ML estimates for real and hypothetical materials (not simulated directly).

| Compound | Symmetry | System | Method | Remark | Result |
|---|---|---|---|---|---|
| monoclinic Ge32PdSc15 | No. 8 | - | ML-r2SCAN meta-GGA | - | predicted energy band gap 0.00 eV |
| PtSe2 monolayer/Pd(100) | - | - | ML-r²SCAN+rVV10 | - | work of separation without relaxation 1.79 J m⁻² |
| (1 1 -2)-oriented monoclinic Co3Zn22 surface | No. 12 | - | an ML model of the study of adsorption in HSE06+D4 (starting from r²SCAN's structures) | - | HSE06+D4 adsorption energy of oxygen -0.02 eV |
| tetragonal La3O4Te | No. 123 | - | ML-r2SCAN meta-GGA | - | bulk modulus K 70 GPa |
| rhombohedral LiN9Ti5Y4 | No. 166 | neutral N vacancy (VN), N-rich | ML-r2SCAN meta-GGA | - | E_f 3.52 eV |
| rhombohedral ZrBr (zirconium monobromide) | No. 166 | (12-38) slab | ML-BEEF-vdW, on RPBE's structures | - | S adsorption energy (BEEF-vdW) -1.84 eV |
| (1 0 2)-oriented orthorhombic BiGaSe3 surface | No. 62 | - | ML-r²SCAN+rVV10 | - | γ_surf 0.32 J m⁻² |
| tetragonal AgAs2In3Te2 | No. 115 | - | ML-r²SCAN+rVV10 | without LO-TO splitting | highest Γ-point phonon frequency 212 cm-1 |